Machine-learning estimates for materials that may not exist (not first-principles results):

Q: What does ML-r²SCAN+rVV10 give for an Y3Ge5(010) (Fdd2)/YB6(111) (Pm-3m) junction?
A: The shortest interfacial contact distance is 2.18 Å.

Q: What does ML-r²SCAN shifted to the HSE06 gap give for AgSF5 [Pnma]?
A: The birefringence (λ = 589 nm) is 0.093.

Q: What does ML-r²SCAN give for La5AuSi4 [P4/mmm, tetragonal]?
A: The DOS(E_F) is 0.528 per eV per atom.

Q: What does ML-r²SCAN give for Pd5SnP [P4/mmm]?
A: The ρλ along the worst axis is 15.7 ×10⁻¹⁶ Ω m².

Q: What does ML-r²SCAN give for Pd2Cu3Ge [R-3m, rhombohedral]?
A: The modulus of elasticity is 120 GPa.

Task: estimate the ML-r²SCAN+rVV10 result for F-43m CdS(110) on P3m1 CuScS2(11-20).
Answer: shortest interfacial contact distance 2.39 Å

Task: estimate the ML-r²SCAN result for Ir4RhAl5 [P4/mmm, tetragonal].
Answer: elastic constant C66 136.2 GPa

Task: estimate the ML-r²SCAN+rVV10 shifted to the HSE06 gap result for MgCsSb [Pnma, orthorhombic].
Answer: refractive index n (λ → ∞) 2.73